Surrogate-model predictions for materials that may not exist (not calculations):

Calculations on HfCd4O9 [P2/c] with ML-r2SCAN+rVV10 yield a lattice contribution to the thermal conductivity at 300 K (directional average, single isotope per element, r2SCAN + BTE) of 3.08 W/m-K.
With ML-r2SCAN+U, we obtain for monoclinic Mo9O26Cl2 [Cm] (remark: without LO-TO splitting) a top zone-centre optical mode of 1072 cm-1.
With ML-r2SCAN+rVV10, we obtain for monolayer MoSSe (Se side down) on Cd(10-10) an unrelaxed work of adhesion of 0.43 J/m².
Calculations on Hf3Sc4Ti3N9 [P4/m] with ML-DFT (r2SCAN) yield an electron-phonon resistivity at 300 K of 33.6 μΩ·cm.
With ML-r2SCAN with hybrid band edges, we obtain for Ge7Sn with an a-Nb2O5 overlayer (remark: a learned potential made the glass; this method failed a lab check) a conduction-edge offset (barrier for electrons) of 1.35 eV.
Calculations on the Ga0.8125Al0.1875Sb/ZnTe heterojunction grown on ZnTe(110) with ML-HSE06 + spin-orbit coupling (remark: this method failed a lab check) yield a conduction band lineup (second layer measured from the first layer) of 0.43 eV.
With ML-DFT (r2SCAN), we obtain for monoclinic Pt2IrO6 [P21/m] a predicted VBM–CBM gap of 0.00 eV.
With ML-DFT (r2SCAN), we obtain for tetragonal SrScPt2 [P4/mmm] a formation enthalpy of -1.07 eV/atom.